Machine-learning estimates, not calculations

Calculations on a defect pair of Li in an interstitial position and a native O interstitial in baddeleyite-type HfO2 with ML-estimated HSE06 hybrid DFT yield a binding energy (positive if they attract) (between neutral defects) of 3.19 eV.
Calculations on a defect pair of substitutional As on the Si site and Cl in an interstitial position in 4H-SiC with estimated HSE06 hybrid DFT yield a binding energy (positive if they attract) (Fermi level at mid-gap) of -0.48 eV.